Estimated by a model fitted to DFT

zinc-blende GaAs [F-43m], pair made of substitutional tin on the gallium site and an interstitial lithium atom by estimated HSE06 => binding energy for neutral defects (isolated defects minus complex) -0.05 eV
3C-SiC [F-43m], interstitial copper diffusion, net charge 0 by ML-predicted r²SCAN => migration barrier 1.48 eV
wurtzite ZnO [P63mc], Al on Zn's site next to N on O's site by ML-HSE06 => binding energy for (Al_Zn-N_O)^• from Al_Zn^• + N_O^× (isolated defects minus complex) 0.03 eV
alpha-SnO [P4/nmm], pair made of substitutional silicon on the tin site and substitutional zinc on the tin site by ML-HSE06 (remark: shallow levels aren't counted) => E_CBM - E(0/−1) 0.18 eV